Machine-learning estimates, not calculations

We ran ML-estimated HSE on the C-Co pair (C$_{Al}$–Co$_{i}$) in alpha-aluminum oxide and found that its binding energy (positive if they attract) (C_Al(+1) + Co_i(+3) → C_Al–Co_i(+4)) is 0.61 eV. We ran ML-estimated HSE on B on Si's site next to interstitial Ni in 4H-SiC (P63mc) and found that its binding energy (positive if they attract) (B_Si(0) + Ni_i(+1) → B_Si–Ni_i(+1)) is 1.94 eV. We ran estimated HSE on the C-Si pair (C$_{Si}$–Si$_{i}$) in silicon-I and found that its binding energy (positive if they attract) (between neutral defects) is 1.39 eV. When the Ti-Be pair (Ti$_{Ga}$–Be$_{i}$) in wurtzite gallium(III) nitride (P6$_{3}$mc) is calculated with estimated HSE, the binding energy (positive if they attract) (Ti_Ga(0) + Be_i(+2) + e⁻ → Ti_Ga–Be_i(+1)) is 0.68 eV. We ran ML-HSE on S on O's site next to Y on Hf's site in monoclinic HfO2 (P21/c) and found that its binding energy (positive if they attract) (S_O(+4) + Y_Hf(-1) → S_O–Y_Hf(+3)) is 1.22 eV. We ran ML-HSE on N on O's site next to P on Ga's site in β-Ga2O3 (C2/m) and found that its binding energy (positive if they attract) (between neutral defects) is 2.31 eV. When the Ta-Co pair (Ta$_{Hf}$–Co$_{i}$) in ordered Hf$_{0.5}$Zr$_{0.5}$O$_{2}$ (Pc) (an ordered alloy) is calculated with ML-estimated HSE, the binding energy (positive if they attract) (Ta_Hf(-1) + Co_i(-1) → Ta_Hf–Co_i(-2)) is 0.69 eV. We ran ML-HSE on the Ag-K pair (Ag$_{Si}$–K$_{i}$) in alpha-quartz silicon dioxide (P3$_{2}$21) and found that its binding energy (positive if they attract) (Ag_Si(-3) + K_i(+1) → Ag_Si–K_i(-2)) is 3.17 eV.